{"compound": "Mg2As2O7", "space_group": "C2/m", "system": "Pd on Mg's site, in the growth that favours it most", "method": "ML-r²SCAN with HSE06 band edges", "remark": "further charges may be stable", "formation energy with Fermi level in mid gap [eV]": 0.92}
{"compound": "BAl3O6", "space_group": "P-1", "system": "Fe on B's site, in the growth that favours it most", "method": "ML-r²SCAN with HSE06 band edges", "remark": "further charges may be stable", "formation energy with Fermi level in mid gap [eV]": 0.98}
{"compound": "ScAlTeO6", "space_group": "P-31c", "system": "point defect Co_Sc, in the growth limit that most favours this defect", "method": "ML-r²SCAN with HSE06 band edges", "remark": "further charges may be stable", "formation energy with Fermi level in mid gap [eV]": 0.93}
{"compound": "zinc sulfide", "space_group": "Fm-3m", "system": "point defect V_S, in the growth limit that most favours this defect", "method": "ML-r²SCAN with HSE06 band edges", "remark": "further charges may be stable", "formation energy with Fermi level in mid gap [eV]": -0.02}